Rough figures, taken from calculations and perturbed at random

At the approximate HSE06 level, Ga on the Al site next to Hf in place of one Al atom in α-Al2O3 shows an energy gain upon Ga_Al(0) + Hf_Al(+1) → Ga_Al–Hf_Al(+1) of -0.02 eV.
At the approximate HSE06 level, an extra C atom between lattice sites immediately neighbouring Al occupying one C site in diamond (remark: Al_C–C_i(+3) has rearranged away from the named sites; Al_C–C_i(+3) may not be converged) shows a binding energy with the Fermi level at the valence band's top of 4.94 eV.
At the approximate HSE06 level, a vacancy on the Si sublattice in the first coordination shell of Au on the Si sublattice in silicon (remark: the host may rearrange around v_Si(-2)) shows a pair binding energy for a Fermi level at the conduction band's bottom of 3.19 eV.